Neural-network predictions for possibly hypothetical materials:

crystal & space group & functional & wavenumber of the most intense infrared band [cm-1] \\
\hline
Sr2YLuO6 & C2/m & ML-r²SCAN+U and HSE06 & 330 \\
monoclinic Ti(PO$_{4}$)F & C2/c, monoclinic & ML-r²SCAN & 958 \\
FrBiBr3 & C2/c & ML-r²SCAN+U+rVV10 and HSE06 & 112 \\
Ba2NpTaO6 & C2/m & ML-r²SCAN & 426 \\
rhombohedral Mg$_{2}$Ti(CN$_{2}$)N$_{2}$ & R-3m, rhombohedral & ML-r²SCAN+rVV10 and r²SCAN & 1789 \\
tetragonal EuWSe$_{4}$ & I4$_{1}$/a, tetragonal & ML-PBEsol+U & 254 \\
orthorhombic Ba$_{2}$LaSe$_{4}$ & Pnma, orthorhombic & ML-r²SCAN+rVV10 and HSE06 & 130 \\
monoclinic BiSbTe$_{4}$ & Cm, monoclinic & ML-r²SCAN+rVV10 and r²SCAN & 65 \\